formula & symmetry & method & predicted band gap [eV] \\
\hline
In3Ca2PuS6 & C2/m, No. 12 & ML-HSE06 & 1.2 \\